Machine-learning estimates for possibly hypothetical materials:

NbC (100)/1L-WS₂ contact
functional: ML-r2SCAN+rVV10 with HSE06 band edges
remark: this method failed a lab check
electron barrier: 0.2 eV

monolayer ZrS2 on TiN(100)
functional: ML-r2SCAN+rVV10 with HSE06 band edges
remark: this method failed a lab check
electron barrier: 0.3 eV

IrO₂ (110)/1L-WS₂ contact
functional: ML-r2SCAN+rVV10 with HSE06 band edges
remark: this method failed a lab check
electron barrier: 1.6 eV

PdBi₂/1L-PdSe₂ contact
functional: ML-r2SCAN+rVV10 with HSE06 band edges
remark: this method failed a lab check
electron barrier: 0.6 eV

monolayer antimonene on ZrSiS
functional: ML-r2SCAN+rVV10 with HSE06 band edges
remark: this method failed a lab check
electron barrier: 1.3 eV

Ag (110)/1L-ZrSe₂ contact
functional: ML-r2SCAN+rVV10 with HSE06 band edges
remark: this method failed a lab check
electron barrier: 0.2 eV

NiSi₂ (110)/1L-MoS₂ contact
functional: ML-r2SCAN+rVV10 with HSE06 band edges
remark: this method failed a lab check
electron barrier: 0.7 eV

monolayer Bi2Te3 on Rh(110)
functional: ML-r2SCAN+rVV10 with HSE06 band edges
remark: this method failed a lab check
electron barrier: -0.5 eV

monolayer GeS on Nb(110)
functional: ML-r2SCAN+rVV10 with HSE06 band edges
remark: this method failed a lab check
electron barrier: 1.1 eV

monolayer arsenene on Hf(0001)
functional: ML-r2SCAN+rVV10 with HSE06 band edges
remark: this method failed a lab check
electron barrier: 1.1 eV

graphite/1L-PtTe₂ contact
functional: ML-r2SCAN+rVV10 with HSE06 band edges
remark: this method failed a lab check
electron barrier: 0.6 eV

Sn (101)/1L-PtSe₂ contact
functional: ML-r2SCAN+rVV10 with HSE06 band edges
remark: this method failed a lab check
electron barrier: 0.7 eV

Pt (110)/1L-GaS contact
functional: ML-r2SCAN+rVV10 with HSE06 band edges
remark: this method failed a lab check
electron barrier: 1.0 eV

WSi₂ (110)/1L-Sb₂Te₃ contact
functional: ML-r2SCAN+rVV10 with HSE06 band edges
remark: this method failed a lab check
electron barrier: -0.2 eV

Mo (111)/1L-ZrS₂ contact
functional: ML-r2SCAN+rVV10 with HSE06 band edges
remark: this method failed a lab check
electron barrier: 0.5 eV

1T-TaS₂/1L-SnS contact
functional: ML-r2SCAN+rVV10 with HSE06 band edges
remark: this method failed a lab check
electron barrier: 1.8 eV